Rough figures, taken from calculations and perturbed at random

compound & system & theory & remark & binding energy (positive if they attract) (Fermi level at the host's own trapped hole's level) [eV] \\
\hline
monoclinic hafnium oxide & Nb–C defect pair (Nb$_{Hf}$–C$_{O}$) & approximate hybrid DFT (HSE06) & C_O–Nb_Hf(+7) may not be converged; the host may rearrange around C_O(+6); C_O(+6) may not be converged & -1.06 \\